Na14Cd2O9 [P-3], H on O's site, in the growth that favours it most by ML-r2SCAN with HSE06 band edges (remark: further charges may be stable) -> formation energy with Fermi level at valence band top (charge +1) -0.54 eV
K₂SrB₄N₄H₂₀ [I4₁/a] by ML-DFT (r2SCAN) -> total infrared intensity 10262 km/mol
Sc6Pd5Cu [Cmmm] by ML-DFT (r2SCAN) -> permittivity at 633 nm (ε1) -5.3
non-crystalline Y₀.₇₁Mg₀.₂₉O₀.₅₇N₀.₅₂ by ML-r2SCAN+rVV10 (remark: a learned potential made the glass) -> mean bond length 2.267 Å
fcc Cu (100)/cubic FeSi (110), fit 3 by ML-r2SCAN+rVV10 with HSE06 band edges (remark: this method failed a lab check) -> hole barrier 0.59 eV
EuIrF₇ (europium iridium fluoride) [P2₁/c] by ML-r2SCAN shifted to the HSE06 gap -> refractive index at 589 nm 1.87
BeTa₂O₆ (beryllium tantalum oxide) [P4₂/mnm] by ML-r2SCAN shifted to the HSE06 gap -> birefringence at 589 nm 0.102
Sr₈Fe₄SbO₄(PO₄)₇ [P1] by ML-r2SCANh -> net moment 0.007 μB per atom
Tb₆Hf₄U₃Ti₂B₃₀ [P2/m] by ML-DFT (r2SCAN) (remark: 4f moments left out) -> lead of parallel spins over the best other order -25 meV per magnetic atom
Y₃AgAu₂Ga₂In [Amm2] by ML-DFT (r2SCAN) -> permittivity at 633 nm (ε1) -2.3
AgAl₅Se₈ (silver aluminum selenide) [P4̄2m] by ML-r2SCAN+rVV10 -> vibrational free energy (200 K) 12.8 meV/atom
Cs2LiLa(GaO3)2 [Pbcm] by ML-DFT (r2SCAN) -> Debye temperature of the mean phonon frequency 563 K
R-3m Sb(0001) on Cmcm ZrSi(010) by ML-r2SCAN+rVV10 -> shortest distance across 2.71 Å
Y₂Fe₂In intermetallic [Cmmm] by ML-DFT (r2SCAN) -> reflectance (633 nm) 51.0 %
Ti₄V₃Al intermetallic [P4/mmm] by ML-DFT (r2SCAN) -> interband ε2 (5 eV) 7.31
La2MgPt3Zn4 [P-4m2] by ML-DFT (r2SCAN) -> resistivity times mean free path 15.0 ×10⁻¹⁶ Ω m²
Rb₂AmTe₃O₁₂ [R3̄m] by ML-r2SCANh -> predicted band gap with spin-orbit coupling 2.17 eV
Sr₅Sb₃F [I4/mcm] by ML-DFT (r2SCAN) -> r2SCAN gap without the coupling 0.94 eV
Ba2MgTe2F2 [P-4m2] by ML-r2SCAN+rVV10 shifted to the HSE06 gap -> birefringence at 589 nm 0.090
Au₃Li₃P₂S₈ [P1] by ML-DFT (r2SCAN) -> largest harvesting figure 0.95 GPa
LaRhNiGe2 [Immm] by ML-DFT (r2SCAN) -> lowest plasma frequency 2.95 eV
Ba2Ce4O9F2 [C2/m] by ML-r2SCAN + SOC -> conduction spin splitting coefficient α 0.0000 eV Å
MgCd₂As₂ (magnesium cadmium arsenide) [Ibca], arsenic antisite on the cadmium site (As_Cd), growth conditions giving the lowest defect formation energy by ML-r2SCAN with HSE06 band edges (remark: further charges may be stable) -> formation energy with Fermi level at valence band top (charge 0) 1.68 eV
CaAu₂O₄ (calcium gold oxide) [I4₁/amd] by ML-r2SCAN+U shifted to the HSE06 gap -> direct absorption at 589 nm 0.0 per μm
SrRb2GeSeS3 [P1] by ML-r2SCAN+rVV10 -> universal anisotropy index 1.11
Au3Zn2Ga [Cmmm] by ML-DFT (r2SCAN) -> interband ε2 (1 eV) 29.5
Ba₂Si₅Ca [Pbam] by ML-DFT (r2SCAN) -> density 3.52 g/cm³
OGa3 [Cmmm] by ML-DFT (r2SCAN) -> permittivity at 633 nm (ε1) -12.0
Na2CeMgS4 [P2/m] by ML-PBEsol+U -> birefringence 0.535
Ta₃IrGe₂C [C2/m] by ML-DFT (r2SCAN) -> size of the spin polarisation at Fermi level 2.9 %
amorphous Ti66Pb29Y5 oxide by ML-r2SCAN+rVV10 (remark: a learned potential made the glass) -> mean bond length 2.147 Å
ordered ZnSi₀.₂₅Ge₀.₇₅Sb₂ [I4̄2d] by ML-r2SCAN+rVV10 -> elastic constant (C66) 38.2 GPa